# Properties predicted by machine learning (not simulated directly)

We ran ML-r2SCAN+rVV10 with HSE06 band edges on a missing Sc atom in ScS2 (space group C2/c) (remark: further charges may be stable) and found that its transition level above valence band (+1/0) is 0.59 eV.

We ran ML-r2SCAN+U and HSE06 on Y2AgNiO5 (space group Pbcm) and found that its electronic permittivity is 5.89.

When the ZnTe0.375S0.625/Ga0.75Al0.25P interface, strained to InP (001) is calculated with ML-HSE06 with spin–orbit coupling (remark: this method failed a lab check), the electron barrier from the first layer into the second is -0.29 eV.

We ran ML-r2SCAN+rVV10 with HSE06 band edges on trigonal MgO2H2 (0001) covered by hexagonal boron nitride (0001) and found that its valence offset (film less substrate) is -0.87 eV.

When a film of AuSr on a-HfO2 is calculated with ML-r2SCAN meta-GGA (remark: a learned potential made the glass), the unrelaxed work of separation is 2.04 J/m².

When a rhombohedral calcium hexafluoroplatinate (01-12)/cubic germanium (100) junction is calculated with ML-r2SCAN+rVV10 (remark: this method failed a lab check), the work of separation is 0.98 J/m².

We ran ML-r2SCAN with HSE06 band edges on Li-site vanadium in LiLuSiO4 (space group Pnma) (remark: further charges may be stable) and found that its transition level above valence band (0/-1) is 5.86 eV.

When ZrZn16Ge15As8P24 (space group P1) (temperature: 300) is calculated with ML-r2SCAN meta-GGA, the mean lattice thermal conductivity with one isotope of each element at 300 K by the Boltzmann equation in r2SCAN is 22.1 W/(m K).

We ran ML-r2SCAN meta-GGA on Mn4Se2S3 (space group C2/m) and found that its shear modulus is 29.0 GPa.

We ran ML-r2SCAN meta-GGA on Ba2SrAg2 (space group P4/mbm) and found that its plasma frequency is 2.18 eV.

We ran ML-r2SCAN meta-GGA on Na3Li3MnAl3O9 (space group P21/c) (at 300 K) and found that its isotopically pure lattice thermal conductivity is 4.0 W/(m K).

When Zr2TiN4 (space group Pnma) is calculated with ML-HSE06 hybrid DFT (remark: without LO-TO splitting), the highest zone-center phonon frequency is 823 cm⁻¹.

When Y7MnNbGeB (space group P-62m) is calculated with ML-r2SCAN meta-GGA, the formation energy is -0.18 eV per atom.

When CoZn3 (space group P-6m2) is calculated with ML-r2SCAN meta-GGA, the formation energy is 0.01 eV per atom.

We ran ML-r2SCAN meta-GGA on Ti4Fe3Cd2 (space group I4/mmm) and found that its shear modulus is 43.9 GPa.

When a film of potassium (110) on niobium pentoxide (110) (B-type pentoxide type) is calculated with ML-r2SCAN+rVV10 (remark: this method failed a lab check), the work of separation is 1.17 J/m².

We ran ML-r2SCAN+rVV10 on 1L-MoSi2N4 on an antimony (01-12) electrode and found that its unrelaxed work of separation is 0.31 J/m².

We ran ML-HSE06, on the structure from r2SCAN+U on double perovskite La2ZnTiO6 and found that its electronic permittivity is 4.76.

When KScIn2Te5 (space group Cc) is calculated with ML-r2SCAN+rVV10, the mean electron effective mass is 0.57 electron masses.

When C10H13ClN6O3 (space group P-1) is calculated with ML-HSE06, on the structure from r2SCAN, the electronic permittivity in HSE06 is 2.84.

We ran ML-r2SCAN meta-GGA on Y2InCu10Si2Pt7 (space group P-3c1) and found that its estimated band gap is 0.00 eV.

We ran ML-r2SCAN+rVV10 on a film of lanthanum (111) on vanadium carbide (001) (rock salt type) (remark: this method failed a lab check) and found that its work of separation is 2.59 J/m².

When Nb8IrRh23 (space group P4/mmm) is calculated with ML-DFT (PBEsol), the formation energy is -0.52 eV per atom.

We ran ML-r2SCAN+rVV10 on KNaAgSbS4 (space group I-4) and found that its shear modulus is 10.4 GPa.